{"formula": "(100)-oriented orthorhombic Ru2Ti3Ba3C6O27 surface", "sg": "Imm2", "xc": "ML-DFT (r2SCAN)", "surface energy per unit area [J m⁻²]": 0.59}
{"formula": "orthorhombic NH4AuF3", "sg": "Pmc21", "xc": "ML-r2SCAN+rVV10", "formation energy [eV per atom]": -1.10}
{"formula": "(0001)-oriented hexagonal Pt2HgCaAs2 surface", "sg": "P63/mmc", "xc": "ML-DFT (r2SCAN)", "*COOH adsorption energy ΔE from r2SCAN [eV]": -0.67}
{"formula": "(01-12)-oriented rhombohedral Bi2PbTe2Se2 surface", "sg": "R-3m", "case": "from the bulk band edges", "xc": "ML-DFT (r2SCAN)", "ionization potential (IP) [eV]": 4.90}
{"formula": "In0.6875Ga0.3125As0.25P0.75/In0.1875Al0.8125P heterojunction, pseudomorphic on Ge(110)", "xc": "ML-HSE06+SOC", "remark": "this method failed a lab check", "Ev(first layer) - Ev(second layer) [eV]": 0.68}
{"formula": "hexagonal Ni3LiAs2", "sg": "P6222", "xc": "ML-DFT (r2SCAN)", "electrical resistivity at 300 K [uOhm cm]": 39.8}
{"formula": "amorphous S-Se-Al (35 at.% Se and 9 at.% Al, balance S)", "xc": "ML-DFT (r2SCAN)", "remark": "a learned potential made the glass", "static relative permittivity": 6.30}
{"formula": "tetragonal FeBiCl4", "sg": "P4/nnc", "xc": "ML-DFT (r2SCAN)", "G [GPa]": 5.5}
{"formula": "cubic Mo2Sc", "sg": "Fd-3m", "case": "Mo_Sc–Sc_Mo double antisite, charge: 0", "xc": "ML-DFT (r2SCAN)", "ΔE for site exchange of a nearby atom pair [eV]": 1.76}
{"formula": "Ti4GaN2", "sg": "P63/mmc", "case": "(10-12) surface", "xc": "ML-DFT (r2SCAN)", "E_vac − EF [eV]": 3.51}
{"formula": "tetragonal ordered TaW0.5Mo2.5", "sg": "I4/mmm", "xc": "ML-DFT (r2SCAN)", "formation energy [eV per atom]": -0.12}
{"formula": "(10-11)-oriented trigonal InZnRbF6 surface", "sg": "P321", "xc": "ML-DFT (r2SCAN)", "surface energy per unit area [J m⁻²]": 0.43}
{"formula": "trigonal InNiCsF6", "sg": "P312", "xc": "ML-r2SCAN+U+rVV10", "average electron effective mass [m0]": 0.63}
{"formula": "Fm-3m AgCl(100) on Pm-3m SrMnO3(100)", "xc": "ML-r2SCAN+rVV10", "remark": "this method failed a lab check", "work of separation [J m⁻²]": 1.33}
{"formula": "NaNi3SbP2O11", "sg": "P4122", "case": "neutral O vacancy, O-rich", "xc": "ML-r2SCAN+U", "formation energy E_f [eV]": 3.52}
{"formula": "(11-20)-oriented rhombohedral In2ZnCuMn4 surface", "sg": "R-3m", "xc": "ML-DFT (r2SCAN)", "E_vac − EF [eV]": 4.36}